Estimated by a model fitted to DFT

Within estimated r2SCAN+rVV10, Pm-3m YMg(110) on Pm-3m KMgF3(100) (remark: this method failed a lab check: work of separation) is found to have an interfacial work of separation of 0.61 J m⁻².
Within estimated r2SCAN+rVV10, hexagonal Ti(0001) on top of hexagonal NbSi₂(0001) is found to have an interfacial work of separation of 4.62 J m⁻².
cubic Ta₃Al₂C(110) on top of fcc Rh(111) was studied in estimated r2SCAN+rVV10, where its interfacial work of separation equals 5.38 J m⁻².
Within estimated r2SCAN+rVV10, P43212 ZnP2(001) on F-43m GaP(110) is found to have an interfacial work of separation of 0.61 J m⁻².
Pm-3n W(110) on P6222 NbGe2(10-10) was studied in estimated r2SCAN+rVV10, where its interfacial work of separation equals 5.18 J m⁻².
Within estimated r2SCAN+rVV10, perovskite LaRhO₃(001) on top of cubic ZnAl₂O₄(110) is found to have an interfacial work of separation of 3.05 J m⁻².
cubic Cu₃NbSe₄(100) on top of tetragonal AlGaAs₂(001) [zincblende (100)] was studied in estimated r2SCAN+rVV10, where its interfacial work of separation equals 0.95 J m⁻².
Within estimated r2SCAN+rVV10, cubic BaMoO₃(110) on top of tetragonal SnO₂(100) (remark: this method failed a lab check: work of separation) is found to have an interfacial work of separation of 2.05 J m⁻².